Estimated by a model fitted to DFT

At the surrogate DFT-r2SCAN level, vacancy-mediated Pt diffusion on the Ni sublattice in cubic Ni in Fm-3m (fcc) shows a migration barrier of 1.45 eV.
According to estimated DFT-HSE06, the complex formed by Re at the Al position and Zr at the Al position in alpha-Al2O3 in R-3c has a binding energy E_b (positive if bound) for neutral defects of 1.26 eV.
At the ML-estimated DFT-HSE06 level, Ca on Hf's site next to Se on O's site in HfO2 in Pca21 (remark: shallow levels aren't counted) shows an ε(3−/4−) − E_v of 6.02 eV.
According to estimated DFT-HSE06, interstitial Cr next to interstitial Ni in 3C-SiC in F-43m has a binding energy E_b (positive if bound) for (Cr_i–Ni_i)••• formed from Cr_i•• + Ni_i• of -0.25 eV.